# A fitted model's guesses for known or invented materials (not calculations)

[ML-DFT-r2SCAN] Os (Pm-3n), dilute Ti solute: enthalpy of dissolution of the solute from its elemental form = -1.25 eV
[ML-r2SCAN+rVV10] CsC6N2Cl3 (P2_1/m, no. 11): predicted bandgap = 3.05 eV
[ML-DFT-r2SCAN] zirconium (P6_3/mmc, no. 194), dilute In impurity: enthalpy of dissolution of the solute from its elemental form = -0.91 eV
[ML-r2SCAN+rVV10 with HSE06 band edges] monolayer WSSe (S side down) on Nb2CS2 (remark: this method failed a lab check): barrier height ΦBn = 1.51 eV
[ML-r2SCAN+U] Cd2PbPdO6 (P2_1/c, no. 14): hole mass = 2.47 m_0
[ML-DFT-PBEsol] Y5AlPdPt3 (Amm2): formation energy = -1.01 eV/atom
[ML-DFT-r2SCAN] Sm3NbO4Cl6 (11-20) (P6_3/m, no. 176), from the bulk band edges (remark: 4f levels left out): E_vac − E_VBM = 8.34 eV
[ML-r2SCAN+rVV10] Pb2BrF3 (C2/m), (20-1) surface: surface energy = 0.30 J m⁻²
[an ML model of a dielectric-dependent hybrid + spin-orbit coupling] BaTiO3/LaAl0.75Lu0.25O3 on LaAlO3(001) (remark: this method failed a lab check): conduction band step from BaTiO3 to LaAl0.75Lu0.25O3 = 2.69 eV
[ML-DFT-r2SCAN] YCu3Ga2 (C2/m, no. 12): free-carrier plasma frequency = 4.57 eV
[ML-r2SCAN+rVV10] amorphous Al69Si16Cs15 oxide (remark: a learned potential made the glass): mass density ρm = 3.05 g/cm3
[an ML model of a dielectric-dependent hybrid + spin-orbit coupling] LaScO3/La0.5Bi0.5Al0.25Sc0.75O3 on PrScO3(001) (remark: this method failed a lab check): conduction band step from LaScO3 to La0.5Bi0.5Al0.25Sc0.75O3 = -1.66 eV